Estimates, from a fitted model

For each compound: ML-estimated heat conductivity [W/(m K)]; ML-estimated temperature of fusion [K]
BaGaBSe4 1.13 1200
La1.88Bi0.12O3 2.27 2226
LiZr2Al2AgSe8 0.97 1312
Ta7Ru (I4/mmm) 25.3 2712
Li2Eu1.45Ta2.96P0.04O10 2.23 1746
Nd2Se3O12 2.12 1048
Zr0.41Ti0.59CoSb 12.9 1745
rubidium arsenate (Rb3AsO4) 1.26 1240
CsAg5S3 0.228 1042
RbPb2Cl5 0.472 745
Co0.75Mo0.25As (P63/mmc) 8.1 1385
K0.8Ag0.2GaSe2 (Pna21) 0.80 1003
Ba2.55K0.45P4 (Fdd2) 0.94 1350
ErPtSb 3.17 1986
CdSe0.81S0.19 4.07 1500
Mg0.23Tm0.001Mo1.769Se4 10.6 1428
Tl3In4Ag3O9 2.13 1247
Sc0.99Yb0.01BO3 21.8 1918
Cu4As5O10 (C2/m) 2.52 821
Ag3PdP7 1.28 1079
TbI2Zn20 17.3 1033
SrAs2PbO8 2.47 1296
V2PdS6 12.6 1201
CoAgSe2 4.44 1083
CaCuPd 67 1187
Ca2.88Mn0.03Al1.5Ga0.5Fe0.09Si3O12 4.85 1836
Cr1.3CuS4Sn0.7 1.35 1291
LiY0.14Lu0.86F4 3.92 1132
KBiTe2 0.78 1030
NaBeBi 7.0 962
BaIn2SnS6 (R3) 0.83 1232
Ba2LaGaTe5 (Cmc21) 0.59 1364